Surrogate-model predictions for materials that may not exist

Al2Mn8SbTa4Zn (R-3m, no. 166) by ML-DFT (r2SCAN) → ωp 1.93 eV
molybdenum(VI) oxide (Pna2_1, no. 33), oxygen-site fluorine by ML-DD-RSH-CAM (remark: further charges may be stable) → trap level Et − Ev (+/0) 3.30 eV
Nb3Te on CdSe (0001) by ML-DFT (r2SCAN) → interface energy 0.18 J m-2
Pm-3m SrMg (110) contact to Cmm2 V2MoO8 (010) by ML-r2SCAN+rVV10 with HSE06 band edges (remark: this method failed a lab check) → n-type SBH -0.25 eV
Rh5Sb8 (P-1, no. 2) by ML-r2SCAN+rVV10 → incompressibility 120 GPa
Ca(001) on ZnO(10−10) (wurtzite structure) by ML-r2SCAN+rVV10 (remark: this method failed a lab check) → work of separation 1.94 J m-2
I4/mcm CuAl2 (110) contact to Fm-3m NaH (100) by ML-r2SCAN+rVV10 with HSE06 band edges (remark: this method failed a lab check) → n-type SBH 1.76 eV
Ba2N4TiZr (P4mm, no. 99), titanium-site niobium by ML-r2SCAN with HSE06 band edges (remark: further charges may be stable) → trap level Et − Ev (+/0) 1.97 eV
Ta20Tl8C3N3 (I4/mmm) by ML-DFT (r2SCAN) → predicted E_gap 0.00 eV
amorphous As37Sb31Ta32 by ML-r2SCAN with HSE06's shift (remark: a learned potential made the glass; this method failed a lab check) → predicted Tauc gap 1.55 eV
IrLiS2(100) surface (P2_1/m, no. 11) by ML-DFT (r2SCAN) → valence band maximum below the vacuum level 3.73 eV
Be3Ca4H14 (P-62m, no. 189) by ML-DFT (r2SCAN) → ε∞ 3.77
NbNi4P4V4 (I4mm, no. 107) by ML-DFT (r2SCAN) → electrical resistivity at 300 K 82 μΩ cm
β-tungsten, dilute Si dopant by ML-DFT (r2SCAN) → solution energy relative to the elemental solute 0.19 eV
Fm-3m PbSe(100) on I4mm BaSrTi2O6(110) [perovskite (100)] by ML-r2SCAN+rVV10 with HSE06 band edges → valence-band edge of PbSe above that of BaSrTi2O6 2.83 eV
Fdd2 PtF4 (010) with a Pm-3m NdHg (110) overlayer by ML-r2SCAN+rVV10 (remark: this method failed a lab check) → work of separation 5.43 J m-2
K2ScMn2CoCl12 (P-1), (10-2) surface, from the bulk band edges by ML-hybrid DFT (HSE06) → valence band maximum below the vacuum level 7.48 eV
β-Al0.5In0.5GaO3/β-Al1.5In0.25Ga0.25O3 heterojunction on β-Ga2O3(010) by an ML model of a dielectric-dependent hybrid with spin–orbit coupling (remark: this method failed a lab check) → conduction-band edge of β-Al1.5In0.25Ga0.25O3 above that of β-Al0.5In0.5GaO3 1.10 eV
GaS8Ti5 (P4_2/mmc, no. 131) by ML-DFT-PBEsol → G 46.9 GPa
Fd-3m Si (110) with a Pm-3m RuAl (100) overlayer, coincidence cell 2 by ML-r2SCAN+rVV10 (remark: this method failed a lab check) → work of separation 5.65 J m-2
AgZn on GaN (10-10) by ML-r2SCAN with HSE06 band edges (remark: this method failed a lab check) → n-type SBH 1.24 eV
Ba0.5Sr0.5TiO3/AgTaO3 on KTa0.5Nb0.5O3(001) by an ML model of a dielectric-dependent hybrid with spin–orbit coupling (remark: this method failed a lab check) → valence-band edge of Ba0.5Sr0.5TiO3 above that of AgTaO3 -0.24 eV
Zn2SnTe (P21/m), (10-1) surface by an ML model of the study of adsorption in HSE06+D4 (starting from r2SCAN's structures) → HSE06-D4 Ead of O 0.57 eV
P6/mmm ScB2 (10-11) contact to F-43m GaP (111)B by ML-r2SCAN+rVV10 with HSE06 band edges (remark: this method failed a lab check) → n-type SBH 1.29 eV